Provenance: each value below was estimated by a machine-learned model emulating the named method, and none was calculated or measured. Some random noise has been added.

In ML-predicted HSE06, the binding energy of the complex (positive means attraction) for neutral pair from neutral constituents associated with a substitutional Sn atom adjacent to an interstitial C atom in Ge is 0.9 eV.
For the overall cluster binding energy (all species neutral, positive when more stable than the fully separated parts) of the vacancy-dopant cluster MgP2V in diamond-cubic Ge (Fd-3m), ML-predicted HSE06 yields 4.50 eV.
Applied to the $\mathrm{Pd_{Ge}}$-$\mathrm{Sb_{Ge}}$ complex in germanium, ML-predicted HSE06 gives the binding energy (positive if they attract) (between neutral defects) as 1.4 eV.
For Y on Ge's site next to Zn on Si's site in zinc-blende SiGe (F-43m, an ordered alloy), the pairing energy (neutral defects, energy released on pairing) at the ML-predicted HSE06 level of theory is 1.8 eV.
The entry for diamond-cubic Ge (Fd-3m, no. 227) containing an interstitial Ta atom attached to a dopant-vacancy complex of composition PV records the ML-predicted HSE06 interstitial binding energy (relative to the existing neutral cluster and a distant neutral interstitial, positive if bound) as 3.6 eV.
Evaluating the complex binding energy (neutral defects, energy released on pairing) for a substitutional Zn dopant complexed with an interstitial Pd atom in silicon-I with ML-predicted HSE06 gives about 2.2 eV.
Note on Zn at an interstitial site adjacent to a substitutional F atom in Si-I: association energy for neutral defects (energy cost of separating the pair) with ML-predicted HSE06 is 3.7 eV.
In ML-predicted HSE06, the binding energy (positive if they attract) (between neutral defects) associated with the Ru-S pair (Ru_Si–S_Si) in diamond cubic Si (No. 227) is 2.22 eV.
The ML-predicted HSE06 prediction for the binding energy of the complex (neutral defects, positive = bound) of a B–Na defect pair (B$_{i}$–Na$_{i}$) in Si is 1.57 eV.
